Calculated results with some random noise added

1. θ-Al2O3, Mg_Al–Si_Al complex: approximate HSE06 pair binding energy (Mg_Al^0 + Si_Al^+ -> (Mg_Al–Si_Al)^+, positive if bound) 0.49 eV
2. monoclinic HfO2, F_i–H_i complex: approximate HSE06 (remark: F_i–H_i can rearrange into a lower defect; F_i(+1) can rearrange into a lower defect; F_i can rearrange into a lower defect) pair binding energy (Fermi level at the host's own trapped hole's level, positive if bound) 0.08 eV
3. 4H-SiC, pair made of a P-for-Si substitution and a vanadium-for-Si substitution: approximate HSE06 pair binding energy (EF at the CBM, positive if bound) 0.35 eV
4. diamond cubic Si in Fd-3m, Pt on Si's site next to Sn on Si's site: approximate HSE06 pair binding energy (Pt_Si^2+ + Sn_Si^0 -> (Pt_Si–Sn_Si)^2+, positive if bound) 0.31 eV